These calculated values have been blurred a little, so none is exact

We ran approximate HSE06 on W on Hf's site next to a vacancy of Hf in HfZrO4 (Pc) (an ordered alloy) (remark: W_Hf–v_Hf(-4) may not be converged; W_Hf–v_Hf can rearrange into a lower defect; v_Hf can rearrange into a lower defect; a level of W_Hf–v_Hf may be missing) and found that its complex binding energy for (W<sub>Hf</sub>–V<sub>Hf</sub>)′′′′ from W<sub>Hf</sub><sup>×</sup> + V<sub>Hf</sub>′′′′ (energy released on pairing) is -0.21 eV.